Estimates from a network trained on simulations for real and hypothetical materials (not simulated directly).

- Ca5Ga3 [I4/mcm, tetragonal], (110) slab: ML-r2SCAN meta-GGA surface energy 0.71 J/m²